Surrogate-model predictions

zinc-blende SiGe (F-43m), Ga on Si's site next to Mg on Si's site, an ordered alloy
functional: estimated HSE
binding energy (positive if they attract) (between neutral defects): 0.18 eV

alpha-quartz SiO2 (P3_221, #154), As_O–C_Si
functional: ML-estimated HSE
binding energy (positive if they attract) (As_O(+2) + C_Si(+1) → As_O–C_Si(+3)): 3.53 eV